MoAu5 (30-31) (P6/mmm); ML-r2SCAN+rVV10; E_surf: 1.41 J/m²
CaScO3 (10-1) (P2_1); ML-r2SCAN+rVV10; E_surf: 1.18 J/m²
KNa8ZnOs3F26 (P1), (1-10) surface; ML-r2SCAN meta-GGA; E_surf: 0.24 J/m²
Hg2Cr2S (R-3m), (11-26) surface; ML-r2SCAN+rVV10; E_surf: 0.91 J/m²